Estimates for ideal, clean interfaces

Within ML-predicted r2SCAN+rVV10, the α-Ti₂Se(110)/half-Heusler NdPdBi(110) interface (remark: this method failed a lab check: work of separation) is found to have a work of separation of 2.2 J/m².

Within ML-predicted r2SCAN+rVV10, the β-ThCl₄(101)/cubic KCl(100) interface is found to have a work of separation of 0.2 J/m².

Within ML-predicted r2SCAN+rVV10, Fm-3m LuS(100) on P-4m2 Si3Ge(110) [diamond structure (100)] (remark: this method failed a lab check: work of separation) is found to have a work of separation of 2 J/m².

P6/mmm AlB2(0001) on R-3m RbHoO2(0001) was studied in ML-predicted r2SCAN+rVV10 (remark: this method failed a lab check: work of separation), where its work of separation equals 0.5 J/m².

Within ML-predicted r2SCAN+rVV10, the rhombohedral NaErS₂(0001)/tetragonal SrO₂(001) interface is found to have a work of separation of 0.4 J/m².

Within ML-predicted r2SCAN+rVV10, the tetragonal CoSn₂(100)/cubic TiIr₃(111) interface is found to have a work of separation of 2.7 J/m².

Within ML-predicted r2SCAN+rVV10, the orthorhombic AlGaN₂(100) [wurtzite (11-20)]/tetragonal Ba₄Sb₂O(001) interface is found to have a work of separation of 1 J/m².

Within ML-predicted r2SCAN+rVV10, the α-Al(111)/hexagonal LaGa₂(0001) interface is found to have a work of separation of 2.1 J/m².

Within ML-predicted r2SCAN+rVV10, the α-Th(111)/cubic PbS(100) interface (remark: this method failed a lab check: work of separation) is found to have a work of separation of 2.1 J/m².

Within ML-predicted r2SCAN+rVV10, the tetragonal NbP(101)/rhombohedral KPrO₂(0001) interface (remark: this method failed a lab check: work of separation) is found to have a work of separation of 0.7 J/m².

Within ML-predicted r2SCAN+rVV10, P-6m2 MoP(10-11) on P-62m Pd2Si(10-10) is found to have a work of separation of 3.3 J/m².

Within ML-predicted r2SCAN+rVV10, the orthorhombic TiGe₂(010)/tetragonal Pd₄Se(100) interface is found to have a work of separation of 3.5 J/m².

the orthorhombic YSi(001)/scheelite CaWO₄(101) interface was studied in ML-predicted r2SCAN+rVV10 (remark: this method failed a lab check: work of separation), where its work of separation equals 0.9 J/m².

Fd-3m LaNi2(110) on P42/nmc ZrO2(100) was studied in ML-predicted r2SCAN+rVV10 (remark: this method failed a lab check: work of separation), where its work of separation equals 1.9 J/m².

the tetragonal NbPd₃(001)/orthorhombic SrSnO₃(010) interface was studied in ML-predicted r2SCAN+rVV10 (remark: this method failed a lab check: work of separation), where its work of separation equals 3.8 J/m².

Within ML-predicted r2SCAN+rVV10, the hexagonal SrPd₅(0001)/orthorhombic PtF₄(100) interface (remark: this method failed a lab check: work of separation) is found to have a work of separation of 2.5 J/m².

the C49 ZrSi₂(010)/cubic CoAl(110) interface was studied in ML-predicted r2SCAN+rVV10, where its work of separation equals 3.9 J/m².

Within ML-predicted r2SCAN+rVV10, the orthorhombic Ru₅Si₃(010)/cubic LuRh₂(100) interface is found to have a work of separation of 4.1 J/m².

the cubic NdB₆(111)/α-CdP₂(110) interface was studied in ML-predicted r2SCAN+rVV10 (remark: this method failed a lab check: work of separation), where its work of separation equals 0.9 J/m².

Within ML-predicted r2SCAN+rVV10, Im-3m V(100) on Pmn21 Te2SO7(010) (remark: this method failed a lab check: work of separation) is found to have a work of separation of 1.3 J/m².

Pm-3m YZn(111) on Pm-3m RuAl(110) was studied in ML-predicted r2SCAN+rVV10, where its work of separation equals 3.4 J/m².

Within ML-predicted r2SCAN+rVV10, the cubic HfO₂(111)/zircon-type TbVO₄(100) interface is found to have a work of separation of 1.4 J/m².

Within ML-predicted r2SCAN+rVV10, the tetragonal NbP(103)/cubic HoTl(110) interface is found to have a work of separation of 2.3 J/m².

Within ML-predicted r2SCAN+rVV10, the tetragonal Ti₂N(110)/rhombohedral PdCoO₂(011̄2) interface is found to have a work of separation of 4.2 J/m².

the α-Pt₂Si(100)/hexagonal Nb₃Se₄(101̄0) interface was studied in ML-predicted r2SCAN+rVV10, where its work of separation equals 1.6 J/m².

the ferroelectric orthorhombic ZrO₂(100)/β-TeO₃(011̄2) interface was studied in ML-predicted r2SCAN+rVV10, where its work of separation equals 2.7 J/m².

Within ML-predicted r2SCAN+rVV10, the hexagonal Ta₂GaC(0001)/CsCl-type ThTe(110) interface is found to have a work of separation of 2.9 J/m².

Within ML-predicted r2SCAN+rVV10, the hexagonal Re(101̄1)/cubic CdF₂(111) interface (remark: this method failed a lab check: work of separation) is found to have a work of separation of 1.3 J/m².

the tetragonal WSi₂(101)/zircon-type TbPO₄(100) interface was studied in ML-predicted r2SCAN+rVV10 (remark: this method failed a lab check: work of separation), where its work of separation equals 0.9 J/m².

Within ML-predicted r2SCAN+rVV10, Fm-3m Pb(100) on P63mc MoN(10-10) is found to have a work of separation of 1.3 J/m².

the hexagonal Zr₃Al₃C₅(0001)/orthorhombic NiSi(001) interface was studied in ML-predicted r2SCAN+rVV10, where its work of separation equals 2.6 J/m².

the fcc Pd(100)/fcc Pt(100) interface was studied in ML-predicted r2SCAN+rVV10, where its work of separation equals 4.6 J/m².